ML-r2SCAN gives triclinic MgTa2Zn2Os8O21 [P-1, triclinic] a K0 of 205 GPa.